Machine-learning estimates, not calculations

Formula, Space group, Case, Method, Remark, Result
zinc-blende CdTe, -, Ga occupying one Cd site and the Ti_Cd substitutional defect on neighbouring sites, surrogate HSE06, shallow levels aren't counted, ε(+2/+1) referenced to the valence band edge 0.57 eV
α-quartz SiO2, P3221, complex of As substituting for O and substitutional Hf on the Si site at nearest-neighbour separation, ML-estimated HSE06, shallow levels aren't counted, +3/+2 level relative to the VBM 1 eV